Estimated by a model fitted to DFT

We ran ML-HSE06 on In on Hf's site next to Si on Hf's site in polar orthorhombic HfO2 (space group Pca21) (remark: shallow levels aren't counted) and found that its thermodynamic -1/-2 level above the valence band is 5.18 eV.
We ran ML-estimated HSE06 on Na on Mo's site next to W on Mo's site in bulk 2H-MoS2 (remark: shallow levels aren't counted) and found that its location of ε(-1/-2) above the valence band edge is 0.65 eV.
We ran ML-HSE06 on a complex of fluorine replacing an arsenic atom and a Sn_Ga substitution in ZB GaAs and found that its energy released by the reaction F_As(+2) + Sn_Ga(+1) → F_As–Sn_Ga(+3) is -0.6 eV.
When a Zr atom occupying a Si site next to the O vacancy in hafnon, HfSiO4 is calculated with ML-predicted HSE06, the neutral binding energy is 0.51 eV.
When the F_N-Sn_Si pair in sinoite (Si2N2O) is calculated with ML-estimated HSE06, the equilibrium binding energy at the conduction band's bottom is -0.38 eV.
We ran ML-estimated HSE06 on Be on C's site next to K on C's site in diamond (C) (remark: shallow levels aren't counted) and found that its 0/-1 thermodynamic level (from VBM) is 2.23 eV.
When a nearest-neighbor pair of In at a C site and Al substituting for Si in 4H-SiC is calculated with estimated HSE06 (remark: shallow levels aren't counted), the +1/0 level, VBM-referenced is 0.93 eV.
When Ni at an interstitial site immediately neighbouring the Li_i defect in c-Si is calculated with surrogate HSE06, the binding energy (positive if they attract) (Fermi level at mid-gap) is 0.08 eV.
We ran surrogate HSE06 on the 1NN complex of Ti on the La sublattice with one Be atom in place of a host La atom in rhombohedral perovskite LaAlO3 and found that its charge-conserving binding energy for Be_La(+1) + Ti_La(+1) → Be_La–Ti_La(+2) is 0.53 eV.
When a nearest-neighbor pair of Y at an In site and Cl substituting for As in CuAu-type InGaAs2 (an ordered alloy) is calculated with ML-estimated HSE06, the binding energy of the neutral pair is 0.45 eV.
When a nearest-neighbor pair of a C atom at an interstitial site and substitutional Sn on the Zn sublattice in cubic ZnS is calculated with estimated HSE06, the neutral binding energy is 1.64 eV.
When the Ta_Ga-C_i pair in wurtzite GaN is calculated with ML-HSE06, the binding energy for all-neutral constituents is 2.07 eV.
We ran ML-predicted HSE06 on C at a site normally held by O directly beside F substituting for O in bixbyite Sc2O3 (remark: shallow levels aren't counted) and found that its energy of the +2/+1 transition above the valence band top is 2.83 eV.
When an oxygen interstitial beside iron replacing an aluminum atom in α-Al2O3 is calculated with ML-estimated HSE06 (remark: shallow levels aren't counted), the depth of the -2/-3 level below the CBM is 2.84 eV.
When interstitial Cr next to interstitial O in α-quartz SiO2 (space group P3221) is calculated with estimated HSE06 (remark: shallow levels aren't counted), the E(+1/0) − E_VBM is 3.11 eV.
We ran ML-HSE06 on Be at an interstitial site and substitutional Ta on the Zn site on neighbouring sites in crystalline InGaZnO4, with Ga and Zn ordered in rows (remark: shallow levels aren't counted) and found that its E(+4/+3) − E_VBM is 2.07 eV.